* La0.5Bi0.5ScO3/AgTaO3 on SrTiO3(001): an ML model of a dielectric-dependent hybrid + SOC (remark: this method failed a lab check) ΔEv (La0.5Bi0.5ScO3 relative to AgTaO3) 0.33 eV
* β-Ga2O3/β-Al1.5Ga0.5O3 heterojunction, pseudomorphic on β-Al1.25In0.25Ga0.5O3(010): an ML model of a dielectric-dependent hybrid + SOC (remark: this method failed a lab check) ΔEv (β-Ga2O3 relative to β-Al1.5Ga0.5O3) 0.14 eV